# Surrogate-model predictions for materials that may not exist (not calculations)

When AlBaAu3 (Cmcm) is calculated with ML-DFT (PBEsol), the E_form is -0.6 eV/atom.
When IrNdSi (Fd-3m) is calculated with ML-DFT (r2SCAN) (remark: 4f levels left out), the estimated E_gap is 0.0 eV.
We ran ML-r2SCAN+U on Ca16Nb7O48Ru8Sb (P1) and found that its K0 is 178 GPa.
We ran ML-r2SCAN+rVV10 on 1L HfSe2/Pt(100) and found that its unrelaxed W_sep is 1.5 J/m2.
We ran ML-DFT (r2SCAN) on V solute in Ir at 600 K and found that its ΔG_seg at grain boundaries is -0.1 eV.
When C replacing N in Hf2N2O (I4/mmm) is calculated with ML-r2SCAN with HSE06 band edges (remark: further charges may be stable), the (+1/0) charge transition level above the VBM is 0.4 eV.
We ran ML-r2SCAN+rVV10 on Fm-3m Li2Se(111) on Fm-3m ThSe(100) (remark: this method failed a lab check) and found that its work of separation per unit area is 0.6 J/m2.
When a-Sr0.88Sc0.12O0.657N0.268 is calculated with ML-r2SCAN+rVV10 (remark: a learned potential made the glass), the density is 4.2 g/cm^3.
We ran ML-r2SCAN+rVV10 with HSE06 band edges on rhombohedral Bi2Te3(0001) with an orthorhombic CaAg(010) overlayer (remark: this method failed a lab check) and found that its ΦBn is -0.8 eV.
We ran ML-r2SCAN+rVV10 on hexagonal PtSb(10-10) covered by cubic BaF2(111) (remark: this method failed a lab check) and found that its work of separation per unit area is 0.3 J/m2.
When Br2ClNa (Cm) is calculated with ML-hybrid DFT (HSE06), the estimated E_gap is 2.7 eV.
When amorphous Sb15Hf8Te77 is calculated with ML-r2SCAN+rVV10 (remark: a learned potential made the glass), the formation energy is -0.1 eV/atom.
We ran ML-DFT (r2SCAN) on NaGe2BC5N8 (Cc) and found that its elastic shear modulus is 11 GPa.
When I3O3Sc2 (Amm2) is calculated with ML-HSEsol, the estimated E_gap is 0.5 eV.
We ran ML-r2SCAN+rVV10 with HSE06 band edges on TiN(001) in contact with scheelite-type CaWO4(112) and found that its ΦBn is 0.6 eV.
We ran ML-DFT (r2SCAN) on crystalline W3Pt on amorphous ZrO2 (remark: a learned potential made the glass) and found that its rigid work of separation is 3.2 J/m2.
We ran ML-r2SCAN+rVV10 on an isolated Sn solute atom in carbon (C) (P63/mmc) and found that its enthalpy of solution from the pure element is 7.3 eV.
When CuF15Nb2Tl2 (I41/a) is calculated with ML-r2SCAN+rVV10, the estimated E_gap is 1.1 eV.
We ran ML-DFT (r2SCAN) on amorphous As60Al35La5 oxynitride with 26% N (remark: a learned potential made the glass) and found that its formation energy is -2.0 eV/atom.
When the (001) surface of K5S2I (I4/mcm) is calculated with ML-r2SCAN+rVV10, the IP is 3.7 eV.
When the (211) facet of NSi2Ta3 (P4132) is calculated with an ML model of the study of adsorption in HSE06 (starting from r2SCAN's structures), the HSE06 ΔE_ads(F) is -2.2 eV.
When a-Co17Si34C49 (2.852 g/cm3) is calculated with ML-DFT (r2SCAN) (remark: a learned potential made the glass), the static dielectric constant is 15.
When Ga2Ir2O7 (Fd-3m) is calculated with ML-DFT (r2SCAN) (remark: without LO-TO splitting), the maximum zone-center phonon frequency (no LO-TO splitting) is 765 cm^-1.
We ran ML-DFT (r2SCAN) on Ga2La8Sn (C2/m) and found that its E_form is -0.4 eV/atom.
When the Ag0.5K0.5NbO3/YGaO3 heterojunction, (001) orientation, at the in-plane lattice constant of SrTiO3 is calculated with an ML model of a dielectric-dependent hybrid + spin-orbit coupling (remark: this method failed a lab check), the electron barrier from the first layer into the second layer is 2.7 eV.
When a-(SnO2)0.942(P2O5)0.058 is calculated with ML-r2SCAN+rVV10 (remark: a learned potential made the glass), the density is 6.1 g/cm^3.
When Cl replacing O in dysprosium sesquioxide (Dy2O3) (C2/m) is calculated with ML-hybrid DFT (HSE06) (remark: further charges may be stable; 4f levels left out), the (0/-1) charge transition level above the VBM is 5.3 eV.
When tetragonal SnO(001) covered by hexagonal SrAgP(10-12) is calculated with ML-r2SCAN+rVV10 (remark: this method failed a lab check), the work of separation per unit area is 0.5 J/m2.
We ran ML-DFT (r2SCAN) on sodium metagermanate (Na2GeO3) (Cc) and found that its effective mass of holes is 8 mₑ.
When BiDy2FeO6 (Fmmm) is calculated with ML-r2SCAN+U (remark: without LO-TO splitting), the maximum zone-center phonon frequency (no LO-TO splitting) is 659 cm^-1.
We ran ML-r2SCAN+rVV10 with HSE06 band edges on monolayer GaS on Cu(100) (remark: this method failed a lab check) and found that its ΦBn is 0.6 eV.
When the a-Ti0.6Zn0.4O1.6/4H-SiC interface is calculated with ML-r2SCAN with hybrid band edges (remark: a learned potential made the glass; this method failed a lab check), the electron barrier from the semiconductor into the insulator is -0.2 eV.